Neural-network predictions for possibly hypothetical materials.

[ML-r2SCAN meta-GGA] ordered Si0.75Sn0.25 (space group No. 194): isochoric specific heat at 298 K = 0.426 J/(g K)
[ML-r2SCAN meta-GGA] Ta2MnP3Pd3 (space group No. 194): isochoric specific heat at 298 K = 0.247 J/(g K)
[ML-r2SCAN meta-GGA] CaMn2O8 (space group No. 70): isochoric specific heat at 298 K = 0.719 J/(g K)
[ML-r2SCAN meta-GGA] La2TiO5 (space group Pnma): isochoric specific heat at 298 K = 0.401 J/(g K)